Estimates for ideal, clean interfaces

Task: estimate the ML-r2SCAN+rVV10 result for ThRh<sub>3</sub>(111)/TeO<sub>3</sub>(0001) (remark: this method failed a lab check: work of separation).
Answer: ideal work of separation (W<sub>sep</sub>) 4.09 J m-2

Task: estimate the ML-r2SCAN+rVV10 result for Cu<sub>3</sub>NbSe<sub>4</sub>(100)/BaSnO<sub>3</sub>(100).
Answer: ideal work of separation (W<sub>sep</sub>) 0.89 J m-2

Task: estimate the ML-r2SCAN+rVV10 result for Al(111) on LaInO3(010) (orthorhombic perovskite structure) (remark: this method failed a lab check: a work of adhesion's change between two substrates).
Answer: separation work 2.74 J m-2

Task: estimate the ML-r2SCAN+rVV10 result for LuVO<sub>4</sub>(100)/CsS(011).
Answer: ideal work of separation (W<sub>sep</sub>) 0.36 J m-2

Q: What does ML-r2SCAN+rVV10 give for Be(0001) on LaInO3(001) (orthorhombic perovskite structure) (remark: this method failed a lab check: a work of adhesion's change between two substrates)?
A: The separation work is 1.75 J m-2.

Task: estimate the ML-r2SCAN+rVV10 result for P4/mmm CoPt(001) on Fm-3m ZrN(100).
Answer: ideal work of separation (W<sub>sep</sub>) 2.95 J m-2

Task: estimate the ML-r2SCAN+rVV10 result for Cmcm TiSi2(010) on Pm-3m SrTl(110).
Answer: ideal work of separation (W<sub>sep</sub>) 1.75 J m-2

Task: estimate the ML-r2SCAN+rVV10 result for NiAs(10-10)/CaZnF<sub>4</sub>(001) (remark: this method failed a lab check: work of separation).
Answer: ideal work of separation (W<sub>sep</sub>) 0.27 J m-2

Q: What does ML-r2SCAN+rVV10 give for Co<sub>2</sub>Al<sub>9</sub>(001)/Pt(100)?
A: The ideal work of separation (W<sub>sep</sub>) is 6.47 J m-2.

Q: What does ML-r2SCAN+rVV10 give for I-42d CuGaSe2(101) on I-42d AgGaS2(101)?
A: The ideal work of separation (W<sub>sep</sub>) is 1.41 J m-2.

Task: estimate the ML-r2SCAN+rVV10 result for P-6m2 ZrTe(10-11) on C2/c ZnSiO3(100) (remark: this method failed a lab check: work of separation).
Answer: ideal work of separation (W<sub>sep</sub>) 1.84 J m-2

Q: What does ML-r2SCAN+rVV10 give for P63/mmc Co(0001) on Fm-3m SnTe(100) (remark: this method failed a lab check: work of separation)?
A: The ideal work of separation (W<sub>sep</sub>) is 2.01 J m-2.